LaScCuSb2 (space group Immm)
functional: ML-DFT-r2SCAN
volume: 25 Å³ per atom

Ca4Al2Si2O11 (space group R-3c)
functional: ML-r2SCANh
estimated band gap with spin-orbit coupling: 6.5 eV

Mo1 O2 Se6 W3 (space group P3m1)
functional: ML-r2SCAN+rVV10 and r2SCAN
largest longitudinal g: 12 mV m/N

CsCaGaF6 (space group P3m1)
functional: ML-r2SCAN shifted to the HSE06 gap
refractive index at 589 nm: 1.4